Ti2MoAl4Ge2 (P4/mmm) was studied in ML-DFT-r2SCAN, where its cohesive energy (E_coh) equals 4.5 eV/atom.
Within ML-DFT-r2SCAN, Ni5Zn (Cmmm) is found to have a cohesive energy (E_coh) of 4.2 eV/atom.
Hf6Sc3Ta4Si7C2 (Pm) was studied in ML-DFT-r2SCAN, where its cohesive energy (E_coh) equals 6.8 eV/atom.
Within ML-DFT-r2SCAN, Rh3Al5 (Cmmm) is found to have a cohesive energy (E_coh) of 5.2 eV/atom.
Within ML-r²SCAN+rVV10, KTi3Cr5AgTe14 (R3) is found to have a cohesive energy (E_coh) of 3.6 eV/atom.
Within ML-DFT-r2SCAN, Sr2NiMg2As3 (P6_3/mmc) is found to have a cohesive energy (E_coh) of 3.5 eV/atom.
Within ML-DFT-r2SCAN, Ca8In2Sn (C2/m) is found to have a cohesive energy (E_coh) of 2.7 eV/atom.
TbPd5Zn4 (P4/mmm) was studied in ML-DFT-r2SCAN, where its cohesive energy (E_coh) equals 3.7 eV/atom.